Estimated by a model fitted to DFT

orthorhombic Cu2SnTe3(121)/orthorhombic IrGe(011) junction by estimated r²SCAN+rVV10 -> interfacial work of separation 1.57 J m-2
hexagonal LaGa2(10-12)/tetragonal Ti4O5(100) junction by estimated r²SCAN+rVV10 -> interfacial work of separation 1.66 J m-2
P-3m1 Sb2Te(0001) on Fm-3m Ir(111) by estimated r²SCAN+rVV10 -> interfacial work of separation 2.09 J m-2
Ni2B(112) (CuAl2 type)–Ag(001) interface by estimated r²SCAN+rVV10 (remark: this method has passed no lab check, and failed one on pairs that react) -> interfacial work of separation 2.58 J m-2
hexagonal Zr5Al3C(10-10)/cubic MgAg(110) junction by estimated r²SCAN+rVV10 -> interfacial work of separation 2.58 J m-2
enargite-type Cu3PSe4(010)/orthorhombic BaZnOS(010) junction by estimated r²SCAN+rVV10 -> interfacial work of separation 0.67 J m-2
Ni(111) on Mo2B(101) (CuAl2 structure) by estimated r²SCAN+rVV10 (remark: this method has passed no lab check, and failed one on pairs that react) -> interfacial work of separation 4.55 J m-2
fcc Cu(111)/chalcopyrite MgGeP2(101) junction by estimated r²SCAN+rVV10 (remark: this method failed a lab check: work of separation) -> interfacial work of separation 1.66 J m-2
trigonal Ni2In3(10-10)/fcc Cu(111) junction by estimated r²SCAN+rVV10 -> interfacial work of separation 2.65 J m-2
bct In(110)/tetragonal Ti5Te4(110) junction by estimated r²SCAN+rVV10 -> interfacial work of separation 0.67 J m-2
body-centered cubic Ta(100)/tetragonal Nb5Ge3(110) junction by estimated r²SCAN+rVV10 -> interfacial work of separation 4.19 J m-2
B-terminated MoB2(0001) (rhombohedral MoB2 type)–NiAl(110) interface by estimated r²SCAN+rVV10 (remark: this method has passed no lab check, and failed one on pairs that react) -> interfacial work of separation 3.29 J m-2
rhombohedral RbDyO2(10-14)/rhombohedral RbSmO2(10-14) junction by estimated r²SCAN+rVV10 -> interfacial work of separation 1.46 J m-2
Mg-terminated KMgF3(001) (cubic perovskite type)–CoAl(110) interface by estimated r²SCAN+rVV10 (remark: this method failed a lab check: a work of adhesion's change between two substrates) -> interfacial work of separation 0.5 J m-2
cubic TiN(100)/cubic BaMoO3(111) junction by estimated r²SCAN+rVV10 -> interfacial work of separation 2.21 J m-2
orthorhombic Y3TaO7(010)/orthorhombic K2Se3(010) junction by estimated r²SCAN+rVV10 -> interfacial work of separation 0.97 J m-2